Q: What does ML-HSE06 give for RhBiS (Pca2_1, #29)?
A: The optical dielectric constant is 20.1.

Q: What does ML-r2SCAN give for Au3OC2 (P6_3/mmc, #194)?
A: The shear modulus is 23.8 GPa.

Task: estimate the ML-r2SCAN result for TaVB3 (Cmcm).
Answer: intrinsic resistivity at 300 K 12.2 μΩ cm

Task: estimate the ML-r2SCAN result for Mg8GeSi3O16 (Pm, #6).
Answer: shear modulus 82 GPa

Task: estimate the ML-r2SCAN with HSE06 band edges result for N vacancy in Sr4La3Re3Si6N20 (P-42m) (remark: further charges may be stable).
Answer: E(0/+) - E_VBM 1.09 eV

Task: estimate the ML-HSE06 + SOC result for the ZnS0.0625Se0.8125Te0.125–GaP0.5As0.5 heterointerface, pseudomorphic on GaAs(001) (remark: this method failed a lab check).
Answer: conduction-band offset (GaAs0.5P0.5 minus ZnS0.0625Se0.8125Te0.125) 0.15 eV

Q: What does ML-HSE06 give for TiRhWSi (F-43m)?
A: The predicted band gap E_g is 0.00 eV.

Q: What does ML-HSE06 + SOC give for the In0.0625Al0.9375P0.9375Sb0.0625–Ge heterointerface, pseudomorphic on InP(001) (remark: this method failed a lab check)?
A: The valence-band offset (In0.0625Al0.9375P0.9375Sb0.0625 minus Ge) is -1.10 eV.

Q: What does ML-r2SCAN+U give for BiFe2Si2O9 (P1, #1) (at a temperature of 300 K)?
A: The κ_L (isotopically pure) is 3.3 W m-1 K-1.

Task: estimate the ML-r2SCAN result for AgIrO3 (Fd-3m, #227).
Answer: formation energy -0.60 eV/atom

Q: What does ML-r2SCAN+rVV10 give for the LaSn3(111) (Pm-3m)/ZnS(110) (F-43m) interface, lattice match 2 (remark: this method failed a lab check)?
A: The work of separation is 0.63 J/m².

Q: What does ML-r2SCAN give for In4AsSe3 (I4/mmm)?
A: The plasma frequency ω_p is 5.98 eV.